# Approximate values from a learned model for real and hypothetical materials (not first-principles results)

ML-r2SCAN with HSE06 band edges run on PdCu3 on 3C-SiC(100) (remark: this method failed a lab check) finished: electron barrier = 0.67 eV
ML-r2SCAN with HSE06 band edges run on NbCo2 on β-Ga2O3(001) (remark: this method failed a lab check) finished: electron barrier = 0.25 eV
ML-r2SCAN with HSE06 band edges run on V2C on 4H-SiC(000-1) (remark: this method failed a lab check) finished: electron barrier = 1.47 eV
ML-r2SCAN with HSE06 band edges run on V2AlC on BAs(110) (remark: this method failed a lab check) finished: electron barrier = 1.31 eV
ML-r2SCAN with HSE06 band edges run on LaCu2 on BeTe(001) (remark: this method failed a lab check) finished: electron barrier = 1.26 eV
ML-r2SCAN with HSE06 band edges run on Lu5Si3 on Si(110), with Y segregation (remark: this method failed a lab check) finished: electron barrier = 0.33 eV
ML-r2SCAN with HSE06 band edges run on Ti3Ir on H-terminated diamond(100) (remark: this method failed a lab check) finished: electron barrier = 4.52 eV
ML-r2SCAN with HSE06 band edges run on Ir2P on Ge(110) (remark: this method failed a lab check) finished: electron barrier = 0.54 eV
ML-r2SCAN with HSE06 band edges run on AuPb2 on diamond(100) (remark: this method failed a lab check) finished: electron barrier = 4.34 eV
ML-r2SCAN with HSE06 band edges run on Sc5Si3 on Si(110), with Ge segregation (remark: this method failed a lab check) finished: electron barrier = 0.25 eV
ML-r2SCAN with HSE06 band edges run on TaNi2Ga on Ge(100) (remark: this method failed a lab check) finished: electron barrier = 0.52 eV
ML-r2SCAN with HSE06 band edges run on PtAl2 on Cd2SeTe(001) (remark: this method failed a lab check) finished: electron barrier = -0.01 eV
ML-r2SCAN with HSE06 band edges run on YSn3 on c-BN(001) (remark: this method failed a lab check) finished: electron barrier = 3.46 eV
ML-r2SCAN with HSE06 band edges run on Ti2N on 4H-SiC(000-1) (remark: this method failed a lab check) finished: electron barrier = 1.54 eV
ML-r2SCAN with HSE06 band edges run on Ni3Si on ZnSe(110) (remark: this method failed a lab check) finished: electron barrier = 0.87 eV
ML-r2SCAN with HSE06 band edges run on V2AlC on ZnO(10-10) (remark: this method failed a lab check) finished: electron barrier = -0.15 eV
ML-r2SCAN with HSE06 band edges run on Pd3B on AlSb(001) (remark: this method failed a lab check) finished: electron barrier = 1.00 eV
ML-r2SCAN with HSE06 band edges run on Mo on H-terminated diamond(111) (remark: this method failed a lab check) finished: electron barrier = 4.49 eV
ML-r2SCAN with HSE06 band edges run on NiZn on N-terminated diamond(100) (remark: this method failed a lab check) finished: electron barrier = 3.25 eV
ML-r2SCAN with HSE06 band edges run on FePt on Si(001), with segregated Ti (remark: this method failed a lab check) finished: electron barrier = 0.61 eV
ML-r2SCAN with HSE06 band edges run on ZrNi3 on GaAs(100) (remark: this method failed a lab check) finished: electron barrier = 0.54 eV
ML-r2SCAN with HSE06 band edges run on HfSn on Ge(110) (remark: this method failed a lab check) finished: electron barrier = 0.49 eV
ML-r2SCAN with HSE06 band edges run on Ni2In on GaN(000-1) (remark: this method failed a lab check) finished: electron barrier = 1.90 eV
ML-r2SCAN with HSE06 band edges run on PdCu on F-terminated diamond(110) (remark: this method failed a lab check) finished: electron barrier = 1.01 eV